Calculated results with some random noise added

Q: What does approximate HSE06 give for the Zn-on-Al substitution adjacent to the H interstitial in wurtzite AlN (P63mc)?
A: The transition level above valence band (0/-2) is 3.61 eV.

Task: estimate the approximate HSE06 result for the Bi_Si-C_Si complex in silicon.
Answer: 0/-1 level, VBM-referenced 1.05 eV